Machine-learning estimates, not calculations

{"formula": "HfO2", "sg": "Pca21", "case": "P migration by the vacancy mechanism, polar orthorhombic, on O's site, paired with a vacancy of O, charge +3", "xc": "surrogate DFT (r2SCAN)", "migration barrier [eV]": 1.68}